Machine-learning estimates for materials that may not exist

According to ML-r²SCAN, quasi-harmonic to first order, monoclinic La12In5Mo4S17 in C2/m has a mean linear thermal expansion coefficient at 300 K from r2SCAN of 11.1 10⁻⁶/K.

At the ML-r²SCAN+rVV10 with HSE06 band edges level, Pnma Ni2Si(101) on R-3 ZnPtF6(12-32) (remark: this method failed a lab check) shows a barrier height Φ_Bn of 1.24 eV.

At the ML-r²SCAN+rVV10 level, I41/amd Sn(110) on Pca21 ZrO2(100) (remark: this method failed a lab check) shows a work of separation (WoS) of 0.56 J/m^2.

At the ML-r²SCAN+rVV10 level, the interface between Al (111) and GaPO4 (01−12) (remark: this method failed a lab check) shows an interfacial cleavage energy of 0.99 J/m^2.

At the ML-r²SCAN+rVV10 level, tetragonal Sn (110) on top of antifluorite Mg2Si (110) (remark: this method failed a lab check) shows a work of separation (WoS) of 1.22 J/m^2.

According to ML-r2SCAN, triclinic CeThTePN in P-1 has an estimated bandgap energy of 0.71 eV.

At the ML-r²SCAN+rVV10 with HSE06 band edges level, a hexagonal Co (10-11)/hexagonal CaAgAs (10-10) Schottky contact, fit 2 (remark: this method failed a lab check) shows a barrier height Φ_Bn of 0.00 eV.

At the ML-r2SCAN level, MnCo6Ge2As5O in Pm-3m shows a ρ(300 K) of 33.6 μΩ·cm.

According to an ML model of a learned potential, a-Ga22Ge14Se40S24 (at.%) has a ρ of 3.93 g/cm^3.

According to ML-r²SCAN+rVV10, TlInGa2Se2S2 in P1 has an E_f of -0.68 eV/atom.

According to ML-r2SCAN, monoclinic GaSiAsSe in C2/m has an estimated bandgap energy of 1.29 eV.

At the ML-DD-r²SCANH with spin-orbit coupling level, Al2GeS4 in C2 shows an estimated bandgap energy of 2.89 eV.

At the ML-r2SCAN level, the a-SiO2/a-HfO2 interface with Tb–V oxide interlayer (cation ratio 75:25) (remark: a learned potential made the glass; this method failed a lab check; the HfO2 is largely crystalline) shows a gate threshold voltage shift of -0.314 V.

According to ML-r2SCAN, Sc2SiAg2GeO8 in Pnma (remark: without LO-TO splitting) has a top zone-centre optical mode of 984 cm^-1.

According to ML-r2SCAN, the (100) surface of As2S5 in C2/c (from the bulk band edges) has a valence band maximum below the vacuum level of 5.77 eV.

According to ML-r2SCAN, a monoclinic RbSbO3(110) slab in C2/m has an E_surf of 0.50 J/m^2.

According to ML-r²SCAN+rVV10, orthorhombic Ba2Hf2ZrMnS10 in Cmc2_1 has a CBM effective mass of 1.88 m₀.

According to ML-RPBE, the (310) surface of Ni5Zn2Si in I4/mmm has a DFT-RPBE adsorption energy E_ads of O of 0.08 eV.

According to ML-r2SCAN, the (11-20) surface of Hf3ZrIn2C2 in P3m1 has an E_surf of 2.07 J/m^2.

According to an ML model of a dielectric-dependent hybrid + SOC, Ba0.5Pb0.5ZrO3/PbSnO3, (001) orientation, at the in-plane lattice constant of PbSnO3 (remark: this method failed a lab check) has a valence band discontinuity ΔE_v (positive if higher in Ba0.5Pb0.5ZrO3) of 0.05 eV.

According to ML-r²SCAN+rVV10, layered perovskite K2MgF4 has a shear modulus of elasticity of 29.4 GPa.

At the ML-r²SCAN+rVV10 with HSE06 band edges level, monolayer MoTe2 on AuIn2(111) (remark: this method failed a lab check) shows a barrier height Φ_Bn of 0.53 eV.

At the ML-optB86b-vdW level, a monoclinic TaTe3(10-2) slab in P2_1/m shows a WF of 4.86 eV.

According to ML-r²SCAN and r²SCAN+rVV10, orthorhombic ZnCl2·2H2O in Pbcn has an optical permittivity ε_opt of 2.69.